These calculated values have been blurred a little, so none is exact.

Modelling Mg_Ge or Mg_Si at the Si0.5Ge0.5/Si(111) interface (at a coverage of 1.95 × 10¹⁴ atoms cm⁻²) (remark: the alloy is an ordered stand-in) with approximate DFT-HSE06, one finds that the partitioning energy (bulk Si0.5Ge0.5 minus bulk Si) is about -0.5 eV.
Within approximate DFT-HSE06, the E(solute in Ge) − E(solute in Si0.25Ge0.75) for H in an interfacial interstitial site of the Ge-on-Si0.25Ge0.75(001) heterostructure (at a coverage of 1.59 × 10¹⁴ atoms cm⁻²) (remark: the alloy is an ordered stand-in) comes to 0.14 eV.
Approximate DFT-r2SCAN partitioning energy (bulk In0.5Al0.5As minus bulk In0.5Ga0.5As) for Fe substituting for Al, Ga or In at the In0.5Al0.5As/In0.5Ga0.5As(001) interface (at a coverage of 1.44 × 10¹⁴ atoms cm⁻²): about 0.08 eV.
For the partition energy ΔE_part (in Ge relative to in Si) for Cl in an interfacial interstitial site of the Ge-on-Si(111) heterostructure (at a coverage of 1.95 × 10¹⁴ atoms cm⁻²) (remark: another sort of site lies lower), the approximate DFT-HSE06 value is -0.22 eV.
In approximate DFT-r2SCAN, the partitioning energy (bulk In0.25Ga0.75As minus bulk GaAs) associated with Sc_Ga or Sc_In at the In0.25Ga0.75As/GaAs(001) interface (at a coverage of 1.56 × 10¹⁴ atoms cm⁻²) is -0.4 eV.
Entry for Mg_Ga or Mg_In at the In0.5Ga0.5P/GaAs(001) interface (at a coverage of 1.56 × 10¹⁴ atoms cm⁻²): approximate DFT-r2SCAN partitioning energy (bulk In0.5Ga0.5P minus bulk GaAs) = about -0.03 eV.
Note on the O interstitial at the interface between Si0.75Ge0.25 and the Si(001) substrate (at a coverage of 1.69 × 10¹⁴ atoms cm⁻²) (remark: the alloy is an ordered stand-in; a nearly equal site gives another shift): partitioning energy (bulk Si0.75Ge0.25 minus bulk Si) with approximate DFT-r2SCAN is 0.03 eV.
The approximate DFT-HSE06 partitioning energy (bulk GaP minus bulk Si) for O as an interstitial at the interface of GaP on Si(001) (1.69×10¹⁴ per cm²) is 1.4 eV.
Going by approximate DFT-HSE06, the partitioning energy (bulk Al0.5Ga0.5As minus bulk GaAs) for B_Al or B_Ga at the Al0.5Ga0.5As/GaAs(001) interface (at a coverage of 1.56 × 10¹⁴ atoms cm⁻²) should be about 0.10 eV.
For nitrogen substituted for germanium or silicon at the interface of Ge grown on Si(110) (at a coverage of 1.59 × 10¹⁴ atoms cm⁻²) (remark: another sort of site lies lower), the partition energy ΔE_part (in Ge relative to in Si) expected from approximate DFT-r2SCAN is about 0.4 eV.
The predicted partitioning energy (bulk In0.5Al0.5As minus bulk InP) for Mg in place of Al or In at the interface of In0.5Al0.5As on InP(001) (1.43×10¹⁴ per cm²), using approximate DFT-r2SCAN, is -0.1 eV.
For the partitioning energy (bulk AlN minus bulk GaN) for the copper interstitial at the interface between AlN and the GaN(0001) substrate (at a coverage of 2.85 × 10¹⁴ atoms cm⁻²), the approximate DFT-r2SCAN value is about 0.79 eV.
The approximate DFT-HSE06 number for the partitioning energy (bulk In0.5Al0.5P minus bulk In0.5Ga0.5P) of Cd substituting for Al, Ga or In at the In0.5Al0.5P/In0.5Ga0.5P(001) interface (at a coverage of 1.55 × 10¹⁴ atoms cm⁻²) is 0.03 eV.
Note that the approximate DFT-HSE06 partition energy ΔE_part (in Ge relative to in Si) for Bi in place of Ge or Si at the interface of Ge on Si(111) (1.95×10¹⁴ per cm²) is 0.19 eV.
Note that the approximate DFT-r2SCAN partitioning energy (bulk In0.5Al0.5P minus bulk In0.5Ga0.5P) for Ge substituting for Al, Ga or In at the In0.5Al0.5P/In0.5Ga0.5P(001) interface (at a coverage of 1.55 × 10¹⁴ atoms cm⁻²) is about 0.05 eV.
With exchange and correlation described by approximate DFT-r2SCAN, the partitioning energy (bulk In0.25Ga0.75As minus bulk GaAs) for the In0.25Ga0.75As/GaAs(001) heterostructure with an interfacial As atom replaced by Se (at a coverage of 1.56 × 10¹⁴ atoms cm⁻²) is about -0.16 eV.
The approximate DFT-r2SCAN number for the partitioning energy (bulk Al0.25Ga0.75N minus bulk GaN) of Fe_Al or Fe_Ga at the Al0.25Ga0.75N/GaN(0001) interface (at a coverage of 2.85 × 10¹⁴ atoms cm⁻²) is about -0.03 eV.
